Calculated results with some random noise added

Within approximate HSE06, Ge on Ga's site next to a vacancy of Ga in wurtzite GaN (P63mc) is found to have a binding energy (positive if they attract) (Ge_Ga(+1) + v_Ga(-1) → Ge_Ga–v_Ga(0)) of 0.73 eV.

Within approximate HSE06, a defect pair of a carbon substitutional on nitrogen and a carbon substitutional on nitrogen in hexagonal boron nitride is found to have a binding energy (positive if they attract) (C_N(0) + C_N(+1) → C_N–C_N(+1)) of 0.14 eV.

A defect pair of a potassium substitutional on tin and a sodium substitutional on tin in α-tin monoxide (P4/nmm, tetragonal) was studied in approximate HSE06, where its binding energy (positive if they attract) (K_Sn(-1) + Na_Sn(-1) → K_Sn–Na_Sn(-2)) equals -0.08 eV.

Within approximate HSE06, a defect pair of a fluorine substitutional on oxygen and a gallium substitutional on indium in bixbyite indium oxide (Ia-3, cubic) is found to have a binding energy (positive if they attract) (F_O(+1) + Ga_In(0) → F_O–Ga_In(+1)) of 0.33 eV.

A defect pair of a lithium substitutional on zinc and interstitial hydrogen in monoclinic IGZO (P2/m, monoclinic) (an ordered alloy) was studied in approximate HSE06, where its binding energy (positive if they attract) (Fermi level at the conduction band's bottom) equals 0.85 eV.

A defect pair of a nitrogen substitutional on oxygen and a missing oxygen atom in θ-alumina (C2/m, monoclinic) was studied in approximate HSE06, where its binding energy (positive if they attract) (N_O(-1) + v_O(0) → N_O–v_O(-1)) equals 0.5 eV.

Within approximate HSE06, a defect pair of a titanium substitutional on hafnium and a zirconium substitutional on hafnium in baddeleyite-type hafnium oxide is found to have a binding energy (positive if they attract) (Ti_Hf(+1) + Zr_Hf(0) → Ti_Hf–Zr_Hf(+1)) of 0.05 eV.

Within approximate HSE06, a defect pair of a hafnium substitutional on silicon and the oxygen self-interstitial in quartz (silica) (P3_221, trigonal) is found to have a binding energy (positive if they attract) (Fermi level at mid-gap) of 0.78 eV.